Surrogate-model predictions

[ML-HSE06] monoclinic HfO2 in P21/c, F on O's site next to Te on O's site: binding energy E_b (F_O• + Te_O•••• → (F_O–Te_O)•••••, positive means attraction) = -0.42 eV
[ML-estimated HSE06] 4H-silicon carbide, Zn–O complex (Zn_C–O_Si): binding energy E_b (O_Si• + Zn_C• → (O_Si–Zn_C)••, positive means attraction) = 2.93 eV